Estimated by a model fitted to DFT

BaH2(001) [Pnma] covered by MnAl(001) [P4/mmm]
functional: ML-predicted r²SCAN+rVV10
remark: this method failed a lab check: work of separation
ideal work of separation (W_sep): 1.33 J/m^2

Pm-3m Ni3Si(100) on C2/m MgMoO4(110)
functional: ML-predicted r²SCAN+rVV10
remark: this method failed a lab check: work of separation
ideal work of separation (W_sep): 0.99 J/m^2

Re(0001) on TiSi2(111) (C54 structure)
functional: ML-predicted r²SCAN+rVV10
remark: this method has passed no lab check, and failed one on pairs that react
separation work: 3.91 J/m^2

RuB2(110) [Pmmn] covered by NiAl(111) [Pm-3m]
functional: ML-predicted r²SCAN+rVV10
ideal work of separation (W_sep): 3.68 J/m^2

Ni3N(0001) [P6322] covered by YSi2(103) [I41/amd]
functional: ML-predicted r²SCAN+rVV10
ideal work of separation (W_sep): 3.68 J/m^2

As2S3(010) [P21/c] covered by TiH2(101) [I4/mmm]
functional: ML-predicted r²SCAN+rVV10
remark: this method failed a lab check: work of separation
ideal work of separation (W_sep): 1 J/m^2

V3S(110) [I-42m] covered by Nb2GaC(0001) [P63/mmc]
functional: ML-predicted r²SCAN+rVV10
ideal work of separation (W_sep): 4.03 J/m^2

Pm-3m TbHg(111) on P-3m1 Rb2PtC2(11-20)
functional: ML-predicted r²SCAN+rVV10
remark: this method failed a lab check: work of separation
ideal work of separation (W_sep): 1.4 J/m^2

Immm K2PtS2(001) on P2/c InNbO4(010)
functional: ML-predicted r²SCAN+rVV10
ideal work of separation (W_sep): 0.46 J/m^2

HfN(100) [Fm-3m] covered by CoGe(100) [C2/m]
functional: ML-predicted r²SCAN+rVV10
ideal work of separation (W_sep): 2.41 J/m^2

P4/nmm LaOF(001) on Fm-3m MgO(100)
functional: ML-predicted r²SCAN+rVV10
ideal work of separation (W_sep): 0.92 J/m^2

ZrW2(110) [Fd-3m] covered by Cs(110) [Im-3m]
functional: ML-predicted r²SCAN+rVV10
ideal work of separation (W_sep): 0.9 J/m^2